Learned estimates of DFT results.

- trigonal Mg3 Na1 Y4 (space group P312): ML-r²SCAN universal anisotropy index (5G_V/G_R + K_V/K_R − 6) 1.94
- triclinic Ag1 Ce1 K1 S12 Tl6 Zr3 (space group P-1): ML-r2SCAN+rVV10 shifted to the HSE06 gap ideal solar cell efficiency for a 0.5 μm thick absorber with direct absorption only 23.8 %
- tetragonal Nb2 S1 Ti1 (space group P4/mmm): ML-r²SCAN sound velocity v_T (shear mode) 3.27 km/s
- orthorhombic Br4 Cl12 K6 Mg5 (space group Pbam): ML-r2SCAN shifted to the HSE06 gap Δn(589 nm) 0.0066